Within ML-r2SCAN+rVV10, Bi-Zr-Hf-O glass (cation ratio Bi:Zr:Hf = 57:24:19) (remark: a learned potential made the glass) is found to have an energy of formation from the elements of -2.4 eV per atom.
Ca3MnPt15Se19 in I4cm (carriers: both) was studied in ML-HSE06 with spin-orbit coupling where it matters, over all directions, where its electron effective mass equals 0.5 m_e.
O6Pb2Ra2Zr in R-3 was studied in ML-HSE06, where its predicted band gap E_g equals 3.3 eV.
PtTa2(110) in Fmmm was studied in ML-BEEF-vdW, on RPBE's structures, where its BEEF-vdW oxygen adsorption energy E_ads equals -2.4 eV.